Surrogate-model predictions

rutile GeO₂ (space group #136), Al_Ge–Mg_Ge complex
functional: ML-estimated HSE06
remark: shallow levels aren't counted
transition level ε(−/2−) measured from the VBM: 1.31 eV

β-Si3N4 (space group P63/m), Lu on Si's site next to Zr on Si's site
functional: estimated HSE06
remark: shallow levels aren't counted
transition level ε(−/2−) measured from the VBM: 4.81 eV

α-Al2O3 (space group R-3c), Fe on Al's site next to Si on Al's site
functional: ML-estimated HSE06
complex binding energy for Fe_Al⁻ + Si_Al⁺ ⇌ (Fe_Al-Si_Al)⁰ (energy released on pairing): 0.63 eV

3C-SiC, Vac_Si-mediated O_Si diffusion, singly negative
functional: ML-r2SCAN
migration barrier: 4.9 eV